# ML estimates for possibly hypothetical materials (not simulated directly)

[ML-r2SCAN+U] Cr3FeP6CNO24 in Cm: hole mass = 8 m_e
[ML-r2SCAN+rVV10] Fr3BiSe3 in P213: hole mass = 11 m_e
[ML-r2SCAN+rVV10] ThVS4Cl4 in C2/m: hole mass = 7 m_e
[ML-r2SCAN] RaLu2F8 in C2/m: hole mass = 8 m_e